Learned estimates of DFT results

ML-r²SCAN run on Hf2V5Ni3 in P4/mmm finished: estimated band gap = 0.00 eV